ML-r²SCAN+rVV10 gives NiAl(110) bonded to orthorhombic perovskite-structured NaTaO3(001) (remark: this method failed a lab check) a Young contact angle θ_Y of 119 °.
ML-r²SCAN+rVV10 predicts that Pt(001) bonded to Si-ended W5Si3-structured Mo5Si3(110) (remark: this method failed a lab check) has a Young contact angle θ_Y of 40 °.
ML-r²SCAN+rVV10 gives Au(111) bonded to TiSi2(010) (C54 type) (remark: this method failed a lab check) a Young contact angle θ_Y of 0 °.
ML-r²SCAN+rVV10 gives Y(0001) bonded to zircon-structured HfSiO4(101) (remark: this method failed a lab check) a Young contact angle θ_Y of 39 °.
ML-r²SCAN+rVV10 gives Cd(0001) bonded to HfO2(210) (polar orthorhombic hafnia type) (remark: this method failed a lab check) a Young contact angle θ_Y of 50 °.
ML-r²SCAN+rVV10 predicts that Cu3Au(111) bonded to MnP-structured NiGe(210) (remark: this method failed a lab check) has a Young contact angle θ_Y of 61 °.
ML-r²SCAN+rVV10 predicts that Pd(111) on GaN(11−20) (wurtzite structure) (remark: this method failed a lab check) has a Young contact angle θ_Y of 80 °.
ML-r²SCAN+rVV10 predicts that RuAl(110) on MoN(10−11) (δ-MoN structure) (remark: this method failed a lab check) has a Young contact angle θ_Y of 65 °.
ML-r²SCAN+rVV10 predicts that Ir(001) bonded to rutile-structured MgF2(101) (remark: this method failed a lab check) has a Young contact angle θ_Y of 145 °.
ML-r²SCAN+rVV10 gives CuPd(110) on Si-ended W5Si3(110) (W5Si3 structure) (remark: this method failed a lab check) a Young contact angle θ_Y of 41 °.
ML-r²SCAN+rVV10 predicts that AgMg(110) bonded to rutile-structured MgF2(110) (remark: this method failed a lab check) has a Young contact angle θ_Y of 105 °.
ML-r²SCAN+rVV10 gives Na(110) on MoB2(10−14) (rhombohedral MoB2 structure) (remark: this method failed a lab check) a Young contact angle θ_Y of 1 °.
ML-r²SCAN+rVV10 gives Al(001) bonded to V-ended A15-structured V3Si(111) (remark: this method failed a lab check) a Young contact angle θ_Y of 0 °.
ML-r²SCAN+rVV10 predicts that Al3Sc(111) on LiAlO2(100) (γ-LiAlO2 structure) (remark: this method failed a lab check) has a Young contact angle θ_Y of 129 °.
ML-r²SCAN+rVV10 predicts that TiN(001) bonded to wolframite-structured MgWO4(−111) (remark: this method failed a lab check) has a Young contact angle θ_Y of 115 °.
ML-r²SCAN+rVV10 gives Al(001) bonded to X2 oxyorthosilicate-structured Y2SiO5(001) (remark: this method failed a lab check) a Young contact angle θ_Y of 96 °.
ML-r²SCAN+rVV10 predicts that Cu3Au(111) bonded to HfO2(−111) (baddeleyite type) (remark: this method failed a lab check) has a Young contact angle θ_Y of 115 °.
ML-r²SCAN+rVV10 gives Ni(111) on Ti-ended Ti5Si3(10−11) (Mn5Si3 structure) (remark: this method failed a lab check) a Young contact angle θ_Y of 44 °.
ML-r²SCAN+rVV10 predicts that Cd(0001) bonded to CrB-structured TaB(101) (remark: this method failed a lab check) has a Young contact angle θ_Y of 0 °.
ML-r²SCAN+rVV10 predicts that Ir(111) bonded to TiSi-ended Mn5Si3-structured Ti5Si3(0001) (remark: this method failed a lab check) has a Young contact angle θ_Y of 41 °.
ML-r²SCAN+rVV10 gives CuZn(110) on TiO2(101) (rutile structure) (remark: this method failed a lab check) a Young contact angle θ_Y of 117 °.
ML-r²SCAN+rVV10 gives Nb(110) bonded to Mo-ended rhombohedral MoB2-structured MoB2(0001) (remark: this method failed a lab check) a Young contact angle θ_Y of 8 °.
ML-r²SCAN+rVV10 gives Ru(0001) on TaN-ended Ta2N(11−21) (ε-Fe2N structure) (remark: this method failed a lab check) a Young contact angle θ_Y of 59 °.
ML-r²SCAN+rVV10 predicts that W(110) on N-ended Ta2N(−12−11) (ε-Fe2N structure) (remark: this method failed a lab check) has a Young contact angle θ_Y of 83 °.
ML-r²SCAN+rVV10 gives CuZn(110) on RhSi(110) (FeSi structure) (remark: this method failed a lab check) a Young contact angle θ_Y of 50 °.
ML-r²SCAN+rVV10 predicts that Ir(111) bonded to MnP-structured NiGe(111) (remark: this method failed a lab check) has a Young contact angle θ_Y of 77 °.
ML-r²SCAN+rVV10 predicts that Pd(111) on ZrSi2(001) (C49 structure) (remark: this method failed a lab check) has a Young contact angle θ_Y of 1 °.
ML-r²SCAN+rVV10 predicts that Ru(0001) on Pt2Si(112) (ThH2 structure) (remark: this method failed a lab check) has a Young contact angle θ_Y of 76 °.
ML-r²SCAN+rVV10 gives Ir(111) bonded to bixbyite-structured Y2O3(110) (remark: this method failed a lab check) a Young contact angle θ_Y of 119 °.
ML-r²SCAN+rVV10 gives Pd(111) on HfN(001) (rock salt structure) (remark: this method failed a lab check) a Young contact angle θ_Y of 3 °.
ML-r²SCAN+rVV10 gives CuAu(101) bonded to MnP-structured NiSi(111) (remark: this method failed a lab check) a Young contact angle θ_Y of 27 °.
ML-r²SCAN+rVV10 predicts that Au(111) bonded to MnP-structured PtSi(111) (remark: this method failed a lab check) has a Young contact angle θ_Y of 31 °.